Properties predicted by machine learning for materials that may not exist (not calculations):

- Hg2NaS2I in P6_222: ML-DFT (r2SCAN) max. longitudinal piezo coefficient e 0.0 C m⁻²
- V5GeSb2 in I4/mcm: ML-DFT (r2SCAN) imaginary part of the dielectric constant due to interband transitions at 3 eV 15
- SnCoO3 in Pnma, T/K = 300: ML-r²SCAN+U frequency below which phonons contribute 90% of κ_L 213 1/cm
- Sr18Y3Sc2Ga in Pmma: ML-DFT (r2SCAN) elastic tensor component C12 10 GPa
- KGe2Br5 in I4/mcm: ML-r²SCAN+rVV10 and r²SCAN stabilisation energy of the electron polaron 67 meV
- La3Ir2Pd2Ga4 in Immm: ML-DFT (r2SCAN) VLT (10 nm film) 28 %
- TiNbPt2 in P4/mmm: ML-DFT (r2SCAN) universal elastic anisotropy index 0.8
- Al4MgSiGe2O12 in C2, T/K = 300: ML-DFT (r2SCAN) median mean free path of heat-carrying phonons 77 nm